Estimated by a model fitted to DFT

alpha-Al2O3 (R-3c), S on O's site next to Y on Al's site by ML-HSE06 (remark: shallow levels aren't counted) => E(+4/+2) − E_VBM 0.75 eV
m-HfO2, N on the O sublattice adjacent to a single Lu atom replacing Hf by estimated HSE06 => energy released by the reaction Lu_Hf(-1) + N_O(+3) → Lu_Hf–N_O(+2) 1 eV